Surrogate-model predictions

HfO2 (hafnium oxide) [Pca21, No. 29], complex formed by the cobalt interstitial and a tungsten substitutional on hafnium (Co_i–W_Hf) / estimated HSE / binding energy Eb ((W_Hf–Co_i)^{4-} from W_Hf^{3-} + Co_i^{-}, energy released on pairing): 1.09 eV